YHf2Zr6Zn9Sn2 [R-3m, #166]
functional: ML-DFT-r2SCAN
plasma frequency ωp: 2.28 eV

Ba2Y3Si20Pt30 [P6_3mc, #186]
functional: ML-DFT-r2SCAN
plasma frequency ωp: 2.26 eV

Sc3Zn4Cu4Ru [R3m, #160]
functional: ML-DFT-r2SCAN
plasma frequency ωp: 3.45 eV

CaZn [Cmcm, #63]
functional: ML-DFT-r2SCAN
plasma frequency ωp: 5.20 eV

Nb2AuZn [P2_1/m, #11]
functional: ML-DFT-r2SCAN
plasma frequency ωp: 4.64 eV

CrHf4N5 [R-3m, #166]
functional: ML-DFT-r2SCAN
plasma frequency ωp: 5.88 eV

Ca4La6Zn5Ga20Ni15 [P-4m2, #115]
functional: ML-DFT-r2SCAN
plasma frequency ωp: 3.52 eV

Y2Cu3AuGe4 [P-4m2, #115]
functional: ML-DFT-r2SCAN
plasma frequency ωp: 4.49 eV